- monoclinic Hf₂Zr₃Ta₂O₁₅ [C2/m, no. 12]: ML-r2SCAN predicted energy band gap 3.61 eV
- amorphous Si₃₁.₈Sr₂.₆B₂.₂O₅₁.₄N₁₂.₁: ML-r2SCAN with HSE06's shift (remark: a learned potential made the glass; this method failed a lab check) predicted Tauc band gap 5.77 eV
- Fm-3m YN(100) on R-3 ZnPdF6(01-12): ML-r2SCAN+rVV10 with HSE06 band edges valence-band edge of YN above that of ZnPdF₆ 2.89 eV
- tetragonal iron vanadate [I4₁/a, no. 88]: ML-r2SCAN optical dielectric constant calculated with r2SCAN 7.41